Machine-learning estimates (not simulated directly)

HfMo2O8 (P213)
functional: ML-r2SCANh
remark: without LO-TO splitting
highest zone-center phonon: 1056 cm⁻¹

LiCuO (I4/mmm)
functional: ML-r²SCAN
remark: without LO-TO splitting
highest zone-center phonon: 644 cm⁻¹

Cd2OS (Cmc21)
functional: ML-r²SCAN
remark: without LO-TO splitting
highest zone-center phonon: 458 cm⁻¹

Cs2VSbSeS4 (Pnma)
functional: ML-r²SCAN
remark: without LO-TO splitting
highest zone-center phonon: 486 cm⁻¹

CoAl4Y2O10 (P21/c)
functional: ML-r2SCAN+U
remark: without LO-TO splitting
highest zone-center phonon: 857 cm⁻¹

Sr10FeMo4O20 (I4mm)
functional: ML-r2SCAN+U
remark: without LO-TO splitting
highest zone-center phonon: 760 cm⁻¹

Li4Ca3AlPN6 (Cm)
functional: ML-r2SCANh
remark: without LO-TO splitting
highest zone-center phonon: 913 cm⁻¹

Sr2CaCoO2S2 (P3m1)
functional: ML-r²SCAN
remark: without LO-TO splitting
highest zone-center phonon: 557 cm⁻¹

Ca2Hf3O8 (C2/m)
functional: ML-r²SCAN
remark: without LO-TO splitting
highest zone-center phonon: 671 cm⁻¹

RbLuPtTeO7 (Ima2)
functional: ML-r²SCAN
remark: without LO-TO splitting
highest zone-center phonon: 775 cm⁻¹

Ce2TiPoS6 (R3m)
functional: ML-HSE
remark: without LO-TO splitting
highest zone-center phonon: 354 cm⁻¹

CuZn(SO4)2 (C2/m)
functional: ML-PBEsol+U
remark: without LO-TO splitting
highest zone-center phonon: 1214 cm⁻¹

Na3CaFe2(PO4)3 (R-3c)
functional: ML-r2SCAN+U
remark: without LO-TO splitting
highest zone-center phonon: 1141 cm⁻¹

double perovskite La2TiNiO6
functional: ML-HSE
remark: without LO-TO splitting
highest zone-center phonon: 718 cm⁻¹

Tl2Au2P2Se6 (C2/m)
functional: ML-r2SCAN+rVV10
remark: without LO-TO splitting
highest zone-center phonon: 481 cm⁻¹

antifluorite sodium oxide
functional: ML-r2SCANh
remark: without LO-TO splitting
highest zone-center phonon: 297 cm⁻¹

Tl3YAs2O6 (Pmn21)
functional: ML-r²SCAN
remark: without LO-TO splitting
highest zone-center phonon: 797 cm⁻¹

Na2NbCrRhSe6 (C2/m)
functional: ML-r²SCAN
remark: without LO-TO splitting
highest zone-center phonon: 277 cm⁻¹

Cs5Ge3PdCl5F8 (Cmmm)
functional: ML-PBEsol+U
remark: without LO-TO splitting
highest zone-center phonon: 536 cm⁻¹

Y4PuTaBi3Te3O24 (P3)
functional: ML-r²SCAN
remark: without LO-TO splitting
highest zone-center phonon: 765 cm⁻¹

BeZr2(SbO4)2 (P-1)
functional: ML-r2SCAN+U
remark: without LO-TO splitting
highest zone-center phonon: 891 cm⁻¹

lithium orthoantimonate (Li3SbO4) (Cmm2)
functional: ML-r²SCAN
remark: without LO-TO splitting
highest zone-center phonon: 724 cm⁻¹

La3Cu9Te4S8O (Pm)
functional: ML-r²SCAN
remark: without LO-TO splitting
highest zone-center phonon: 422 cm⁻¹

Ba3Sm2MoO9 (P-3m1)
functional: ML-r²SCAN
remark: without LO-TO splitting
highest zone-center phonon: 802 cm⁻¹

Bi2ScSbO7 (Imma)
functional: ML-r²SCAN
remark: without LO-TO splitting
highest zone-center phonon: 742 cm⁻¹

Nb2ZrN2 (R-3m)
functional: ML-r²SCAN
remark: without LO-TO splitting
highest zone-center phonon: 551 cm⁻¹

Ca3MoO6 (R-3)
functional: ML-HSE
remark: without LO-TO splitting
highest zone-center phonon: 798 cm⁻¹

Ba3AlHO4 (Pnma)
functional: ML-r²SCAN
remark: without LO-TO splitting
highest zone-center phonon: 901 cm⁻¹

Ti3MnCrTeS3 (P-31c)
functional: ML-r²SCAN
remark: without LO-TO splitting
highest zone-center phonon: 357 cm⁻¹

LaYCuTeSe2 (R3m)
functional: ML-r2SCAN+rVV10
remark: without LO-TO splitting
highest zone-center phonon: 193 cm⁻¹

MgSnAs2 (P3121)
functional: ML-r2SCAN+rVV10
remark: without LO-TO splitting
highest zone-center phonon: 294 cm⁻¹

YAgOS (R-3m)
functional: ML-r2SCAN+rVV10
remark: without LO-TO splitting
highest zone-center phonon: 497 cm⁻¹